Surrogate-model predictions

Within ML-estimated r2SCAN+rVV10, P3221 SiO2(10-10) on Fm-3m Ar(110) is found to have a separation work of 0.2 J m⁻².
Mo(110) on BeAl2O4(101) (olivine structure) was studied in ML-estimated r2SCAN+rVV10 (remark: this method failed a lab check: a work of adhesion's change between two substrates), where its ideal work of separation (W<sub>sep</sub>) equals 2 J m⁻².
cubic NaBr (100)/sodalite-type Ca<sub>4</sub>Al<sub>6</sub>O<sub>13</sub> (100) was studied in ML-estimated r2SCAN+rVV10, where its separation work equals 0.4 J m⁻².
Within ML-estimated r2SCAN+rVV10, hexagonal MgTe (10-10)/rhombohedral Bi<sub>2</sub>Te<sub>3</sub> (0001) is found to have a separation work of 0.3 J m⁻².
Within ML-estimated r2SCAN+rVV10, tetragonal GeO<sub>2</sub> (101)/cubic Na<sub>2</sub>S (111) is found to have a separation work of 0.5 J m⁻².
L10 MnPt (101)/TiO<sub>2</sub> (101) (P4<sub>2</sub>/mnm) was studied in ML-estimated r2SCAN+rVV10 (remark: this method failed a lab check: work of separation), where its separation work equals 1.8 J m⁻².
Fm-3m Ir(110) on Fm-3m PtIn2(110) was studied in ML-estimated r2SCAN+rVV10, where its separation work equals 3.6 J m⁻².
monoclinic MoO<sub>2</sub> (100)/monoclinic TiO (001) was studied in ML-estimated r2SCAN+rVV10, where its separation work equals 2.6 J m⁻².